Estimated by a model fitted to DFT

- zinc-blende GaAs (space group F-43m), Na_Ga-Co_i complex: estimated HSE06 defect-pair binding energy for Na_Ga(-2) + Co_i(+1) → Na_Ga–Co_i(-1) 0.91 eV
- 4H-SiC, nearest-neighbor pair of zinc replacing a carbon atom and germanium on the silicon site: surrogate HSE06 neutral complex dissociation energy 0.19 eV
- diamond cubic Si, complex of a single H interstitial and the Si interstitial at nearest-neighbour separation: ML-predicted HSE06 pair binding energy for a Fermi level at the conduction band's bottom 1.79 eV
- InGaZnO4 (space group P2/m), S on O's site next to interstitial H, an ordered alloy: ML-HSE06 fixed-charge binding energy (q = +3) -0.46 eV
- 3C-GaP, nearest-neighbor pair of Si substituting for Ga and a Cl_P substitution: ML-predicted HSE06 charge-conserving binding energy for Cl_P(+1) + Si_Ga(+1) → Cl_P–Si_Ga(+2) -0.37 eV
- baddeleyite-type HfO2, vacant Hf site and Y substituting for Hf side by side: ML-predicted HSE06 pair binding energy (Y_Hf(-1) + v_Hf(-4) → Y_Hf–v_Hf(-5)) -0.62 eV
- α-GaN, vacancy of N next to interstitial F: ML-predicted HSE06 binding energy (positive if they attract) (v_N(+1) + F_i(-1) → v_N–F_i(0)) 1.72 eV
- h-BN (space group P63/mmc), first-neighbour pair formed by the Be_B substitutional defect and Cd on the B sublattice: ML-estimated HSE06 stabilization energy of the pair in Be_B(-1) + Cd_B(-1) → Be_B–Cd_B(-2) -0.99 eV